Values estimated by a neural network (not first-principles results).

ML-r2SCAN gives TaVPd (P-3) a bare plasma frequency ω_pl of 2.97 eV.
ML-r2SCAN gives PdAu2Zn3 (Ibam) an E_f of -0.32 eV per atom.